Estimates for ideal, clean interfaces

crystal, theory, remark, interface separation energy [J m-2]
Fm-3m Li2O(111) on I4/mmm Ba2ZnN2(001), surrogate r2SCAN+rVV10, -, 0.7
I4/mcm Hf2Si(001) on R3m MoS2(0001), surrogate r2SCAN+rVV10, this method failed a lab check: work of separation, 2.1
cubic CuBr(110) grown on tetragonal BaTiO3(110), surrogate r2SCAN+rVV10, -, 0.8
Fm-3m Ir(110) on P63mc GaN(10-10), surrogate r2SCAN+rVV10, this method failed a lab check: work of separation, 2.8